A fitted model's guesses for real and hypothetical materials (not simulated directly):

Calculations on a-Al0.6Si0.4O0.38N0.88 deposited on InGaAs2 with ML-r2SCAN with hybrid band edges (remark: a learned potential made the glass; this method failed a lab check) yield an electron barrier of 2.71 eV.
With ML-r2SCAN with hybrid band edges, we obtain for amorphous Y0.6B0.4O1.29N0.14 on GaN (remark: a learned potential made the glass; this method failed a lab check) an electron barrier of 2.23 eV.
Calculations on a-Zr2Nd2O7 deposited on 4H-SiC with ML-r2SCAN with hybrid band edges (remark: a learned potential made the glass; this method failed a lab check; 4f levels left out) yield an electron barrier of 0.23 eV.
With ML-r2SCAN with hybrid band edges, we obtain for amorphous Si3N4 on InAs (remark: a learned potential made the glass; this method failed a lab check) an electron barrier of 3.21 eV.
Calculations on a-Zr0.7Nb0.3O1.31N0.56 deposited on ML MoS2 with ML-r2SCAN with hybrid band edges (remark: a learned potential made the glass; this method failed a lab check) yield an electron barrier of 0.82 eV.
Calculations on a-YO1.09N0.27 deposited on 4H-SiC with ML-r2SCAN with hybrid band edges (remark: a learned potential made the glass; this method failed a lab check) yield an electron barrier of -0.28 eV.
Calculations on amorphous Ta0.9Al0.1Te2.4 on 4H-SiC with ML-r2SCAN with hybrid band edges (remark: a learned potential made the glass; this method failed a lab check) yield an electron barrier of 0.51 eV.
With ML-r2SCAN with hybrid band edges, we obtain for a-Ti0.8Dy0.2O1.9 deposited on GaN (remark: a learned potential made the glass; this method failed a lab check; 4f levels left out) an electron barrier of 0.73 eV.
With ML-r2SCAN with hybrid band edges, we obtain for amorphous P0.8Hf0.2O2.4 on monolayer WSe2 (remark: a learned potential made the glass; this method failed a lab check) an electron barrier of 2.00 eV.
Calculations on a-Ge0.6Al0.4O1.1N0.47 deposited on GaN with ML-r2SCAN with hybrid band edges (remark: a learned potential made the glass; this method failed a lab check) yield an electron barrier of 1.24 eV.
With ML-r2SCAN with hybrid band edges, we obtain for amorphous Al0.7Y0.3O1.09N0.27 on 4H-SiC (remark: a learned potential made the glass; this method failed a lab check) an electron barrier of 0.59 eV.
Calculations on a-La0.6Al0.4O1.8Tm0.2 deposited on GaN with ML-r2SCAN with hybrid band edges (remark: a learned potential made the glass; this method failed a lab check; 4f levels left out) yield an electron barrier of 1.93 eV.